The numbers that follow are not calculations or measurements: all are machine-learned estimates of what the specified method would give. Some random noise has been added.

Surrogate r2SCAN puts the segregation energy (dopant energy at the best interface site minus that inside the semiconductor) for Be on the Si sublattice at the interface that SiGe(001) forms with CaGe (remark: an idealized interface) at about -0.76 eV.
At the surrogate r2SCAN level, the interface segregation energy (referenced to the dopant inside the semiconductor, negative if the best interface site attracts it) for a single S interstitial at the interface that Si(001) forms with Ta2C (remark: an idealized interface) is -3.1 eV.
In surrogate r2SCAN, the segregation energy (minimum dopant energy over interface sites minus its energy within the semiconductor) associated with Bi at a site normally held by Si located at the Si(110)/Ir2Si boundary (remark: an idealized interface) is -1.0 eV.
Property: dopant segregation energy (best interface site relative to the semiconductor interior, negative if the interface is preferred); system: the Pd2Ge/Ge(111) heterointerface hosting Bi at a site normally held by Ge (remark: an idealized interface); surrogate r2SCAN value: -1.22 eV.
Within surrogate r2SCAN+rVV10, the relaxed film-substrate work of separation for Ru(0001) in contact with rock salt-type MgO(110) across an interface containing an amount of F equivalent to 0.45 ML (remark: this method failed a lab check: a work of adhesion's change between two substrates) comes to about 2.5 J/m2.
As for the Ta(110)/AlF3(01-12) (rhombohedral trifluoride structure) interface with 12.5 F atoms per square nanometre (remark: this method failed a lab check: a work of adhesion's change between two substrates), the work of separation (relaxed, with the impurity staying on whichever surface gives the lower energy) with surrogate r2SCAN+rVV10 comes out at 1.43 J/m2.
With exchange and correlation described by surrogate r2SCAN+rVV10, the relaxed work of separation (impurity left on the energetically preferred surface) for a layer of Ru(0001) on a substrate of TaB(111) (CrB structure) with F at a dose of 3.3e14 cm^-2 sandwiched between them (remark: this method has passed no lab check, and failed one on pairs that react) is 2.4 J/m².
Within the surrogate r2SCAN approximation, the solute segregation energy (energy with the dopant at its preferred interface site less that with it in the semiconductor) for the amorphous SnO2/Si(001) interface with substitutional B on the Si site (remark: an idealized interface; a learned potential made the glass) takes the value -0.38 eV.
For the best-site segregation energy for the amorphous Ta0.8Zr0.2O2.4/SiGe3(001) interface with substitutional Sb on the Si site (remark: an idealized interface; a learned potential made the glass), the surrogate r2SCAN value is -0.2 eV.
The surrogate r2SCAN segregation energy (negative when the best interface site is more stable than a site inside the semiconductor) for P occupying one Si site at the buried interface of Y-covered Si(111) (remark: an idealized interface) is about -2.67 eV.
With exchange and correlation described by surrogate HSE06, the pair binding energy for a single Au interstitial with the As-on-O substitution as its nearest neighbour in InGaZnO4 (P2/m) (remark: all defects neutral) is 0.42 eV.
Method: surrogate r2SCAN; property: relaxed separation energy per unit area; structure: In(101) in contact with CrB-type NbB(010) across an interface containing Mg at a coverage of 1.17 ML (remark: not checked against measurements); value: 1.3 J/m2.
Next is the Pt(111)/ZnO(10-10) (wurtzite structure) boundary decorated with 5.0 atoms of Cr per square nanometre (remark: this method failed a lab check: a work of adhesion's change between two substrates), where surrogate r2SCAN+rVV10 puts the relaxed interfacial work of separation at 2.65 J/m².
The entry for MoS2 (P63/mmc) with Zr at an interstitial site sitting right next to the Re_Mo substitutional defect (remark: all defects neutral) records the surrogate HSE06 pairwise binding energy as 1.23 eV.
The solute segregation energy (energy with the dopant at its preferred interface site less that with it in the semiconductor) that surrogate r2SCAN assigns to a single Co interstitial placed at the Ti-on-SiGe(110) interface (remark: an idealized interface) is -2.6 eV.
With surrogate HSE06, the binding energy of the added interstitial for the defect in silicon made by adding a single H interstitial to the dopant-decorated vacancy Se2V (remark: all defects neutral) is 2.7 eV.
